Machine-learning estimates, not calculations

| Crystal | Theory | Remark | Ideal work of separation (W_sep) [J/m²] |
|---|---|---|---|
| monoclinic vanadium pentoxide (001)/orthorhombic TcP3(100) interface | ML-predicted r²SCAN+rVV10 | - | 0.8 |
| I41/amd Sn(101) on R-3c InF3(01-12) | ML-predicted r²SCAN+rVV10 | this method failed a lab check: work of separation | 0.8 |
| P3121 Te(10-10) on F-43m LuNiSb(100) | ML-predicted r²SCAN+rVV10 | - | 1.5 |
| cubic Mo3Ga(100)/cubic niobium monoxide (100) interface | ML-predicted r²SCAN+rVV10 | - | 4.1 |
| F-43m TaRuSb(110) on P-4m2 InGaSb2(100) [zincblende (110)] | ML-predicted r²SCAN+rVV10 | - | 2.3 |
| NiAs-type rhodium monotelluride (10-10)/α-Pt2Si(101) interface | ML-predicted r²SCAN+rVV10 | - | 1.3 |
| tetragonal Cr5B3(101)/fcc nickel(100) interface | ML-predicted r²SCAN+rVV10 | - | 5.2 |
| Fm-3m Ir(100) on Pm-3m KMgH3(100) | ML-predicted r²SCAN+rVV10 | this method failed a lab check: work of separation | 1.4 |
| P63/mmc PtSn(10-10) on C2/c Ta2O5(110) | ML-predicted r²SCAN+rVV10 | this method failed a lab check: work of separation | 1.1 |
| cubic Mo3Ge(100)/rhombohedral magnesium cyanamide (01-12) interface | ML-predicted r²SCAN+rVV10 | this method failed a lab check: work of separation | 1.3 |
| orthorhombic YGe3(010)/trigonal tellurium(10-10) interface | ML-predicted r²SCAN+rVV10 | this method failed a lab check: work of separation | 1.8 |
| tetragonal FeNi(100)/rock-salt lithium fluoride (100) interface | ML-predicted r²SCAN+rVV10 | this method failed a lab check: work of separation | 0.5 |
| rhombohedral Pd20Te7(01-12)/orthorhombic silver copper sulfide (110) interface | ML-predicted r²SCAN+rVV10 | this method failed a lab check: work of separation | 1.4 |
| I-4 Cu2ZnSnS4(001) on Pnma NaMgF3(010) | ML-predicted r²SCAN+rVV10 | - | 0.7 |
| tetragonal hafnium oxide (001)/rhombohedral boron(01-12) interface | ML-predicted r²SCAN+rVV10 | - | 3 |
| Fm-3m Rh(100) on P42/nmc Nb4O5(100) | ML-predicted r²SCAN+rVV10 | - | 4.6 |